Surrogate-model predictions

a film of Pb (001) on tugarinovite-type MoO$_2$ ($\bar{1}$01) was studied in surrogate r²SCAN+rVV10 (remark: this method has passed no lab check, and failed one on pairs that react), where its work of interfacial separation per unit area equals 0.58 J/m².

Within surrogate r²SCAN+rVV10, a film of Al (111) on CrB-type YSi (111) (remark: this method has passed no lab check, and failed one on pairs that react) is found to have a work of interfacial separation per unit area of 1.74 J/m².

the Ag (110) [Fm$\bar{3}$m]/YSi$_2$ (001) [I4$_1$/amd] interface was studied in surrogate r²SCAN+rVV10, where its interface separation energy equals 2.11 J/m².

Within surrogate r²SCAN+rVV10, I4/mmm TaNi2(001) on R-3m TlSbTe2(0001) (remark: this method failed a lab check: work of separation) is found to have an interface separation energy of 1.88 J/m².

P21/m MoTe2(001) on P21/c Co2Al9(101) was studied in surrogate r²SCAN+rVV10, where its interface separation energy equals 1.31 J/m².

Within surrogate r²SCAN+rVV10, the V$_8$N (110) [P4$_2$/mnm]/Cu (110) [Fm$\bar{3}$m] interface is found to have an interface separation energy of 3.87 J/m².

W(110) on Ta-ended Ta2B(001) (CuAl2 structure) was studied in surrogate r²SCAN+rVV10 (remark: this method has passed no lab check, and failed one on pairs that react), where its work of interfacial separation per unit area equals 5.88 J/m².

I4/mcm Ni2B(101) on I4/mcm Fe2B(101) was studied in surrogate r²SCAN+rVV10, where its interface separation energy equals 4.89 J/m².

Pm-3m ScPt3(111) on Fd-3m LaRh2(111) was studied in surrogate r²SCAN+rVV10, where its interface separation energy equals 3.61 J/m².

the LaCuO$_3$ (01$\bar{1}$2) [R$\bar{3}$c]/ScPt (110) [Pm$\bar{3}$m] interface was studied in surrogate r²SCAN+rVV10, where its interface separation energy equals 5.78 J/m².

Within surrogate r²SCAN+rVV10, the Hf$_3$Te$_2$ (001) [I4/mmm]/AuBr (001) [P4$_2$/ncm] interface (remark: this method failed a lab check: work of separation) is found to have an interface separation energy of 0.25 J/m².

the CoPt (001) [P4/mmm]/Nb$_5$Ge$_3$ (110) [I4/mcm] interface was studied in surrogate r²SCAN+rVV10, where its interface separation energy equals 4.95 J/m².

the TiIr$_3$ (110) [Pm$\bar{3}$m]/YScO$_3$ (100) [Pnma] interface was studied in surrogate r²SCAN+rVV10 (remark: this method failed a lab check: work of separation), where its interface separation energy equals 2.42 J/m².

Within surrogate r²SCAN+rVV10, the Os (0001) [P6$_3$/mmc]/CsCuO (100) [Cmcm] interface (remark: this method failed a lab check: work of separation) is found to have an interface separation energy of 1.31 J/m².

the CoGa$_3$ (100) [P4$_2$/mnm]/WSe$_2$ (0001) [P6$_3$/mmc] interface was studied in surrogate r²SCAN+rVV10 (remark: this method failed a lab check: work of separation), where its interface separation energy equals 0.68 J/m².

P63mc CdS(10-10) on Fm-3m CsF(100) was studied in surrogate r²SCAN+rVV10, where its interface separation energy equals 0.44 J/m².